Neural-network predictions for real and hypothetical materials (not calculations)

crystal	symmetry	functional	remark	predicted E_g [eV]
lithium peroxide (Li2O2)	P-6m2, hexagonal	ML-DFT (r2SCAN)	-	2.48
K2O2Pt	I4/mmm, tetragonal	ML-r²SCAN+rVV10	-	1.60
Hf3ORh	P4/m, tetragonal	ML-DFT (r2SCAN)	-	0.00
Ag2Ca2Dy3S14Y3	P3, trigonal	ML-r²SCAN+rVV10	4f levels left out	0.43
In5Mo3N7	R-3m	ML-DFT (r2SCAN)	-	0.00
SnYbZn	P6_3mc, hexagonal	ML-DFT (r2SCAN)	-	0.00
Si2SnZr6	P4/mbm, tetragonal	ML-DFT (LDA)	-	0.00
Ga4Rh7Sm3	Immm, orthorhombic	ML-DFT (r2SCAN)	4f levels left out	0.00
Hg2Te25Zn3	I222, orthorhombic	ML-r²SCAN+rVV10	-	0.57
La2O6PtSr	P2_1/c, monoclinic	ML-DFT (r2SCAN)	-	2.59
CN5Th3Ti3	Cm, monoclinic	ML-DFT (r2SCAN)	-	0.00
BiCO6Sb	P2_1, monoclinic	ML-r²SCAN+rVV10	-	3.26